Estimates, from a fitted model

Columns: ML-estimated band gap [eV]; ML-estimated bulk modulus [gigapascals]; ML-estimated highest Γ-point phonon frequency [cm⁻¹]
LiMnP | 1.11 49 400
OSe2TeZn4 | 1.74 72 430
Nd4O5P2Zn2 | 1.82 100 510
Ca2GaNbO6 | 3.88 170 800
Ca3Ga2Si0.08Ge2.92O12 (space group Ia-3d) | 5.03 150 870
In2MgTe4 | 1.56 26 240
Rb4Ag2Pb2SO8 | 2.84 27 920
Eu2OS6Se2Zn | 1.70 44 590